Output of a DFT surrogate:

formula; symmetry; system; theory; work function [eV]
yttrium scandium telluride (Y2Sc3Te10); R-3m; (0001) facet; ML-r2SCAN+rVV10; 6.17
titanium silicide (Ti2Si3); Fmmm; (012) facet; ML-r2SCAN meta-GGA; 4.38
palladium copper antimonide (PdCuSb4); P21/c; (111) facet; ML-r2SCAN meta-GGA; 4.55
Dy-Pt-Au compound DyPtAu; Pnma; (010) facet; ML-r2SCAN meta-GGA; 4.09